These calculated values have been blurred a little, so none is exact

formula & system & method & remark & ε(+4/+3) above the valence band maximum [eV] \\
\hline
polar orthorhombic HfO2 & carbon at an oxygen site & approximate HSE06 & the host may rearrange around C_O(+4) & 2.91 \\